Approximate values from a learned model for materials that may not exist (not simulated directly):

ML-r2SCAN gives Co4Fe8Tb in I4/mmm an intraband plasma frequency of 4.07 eV.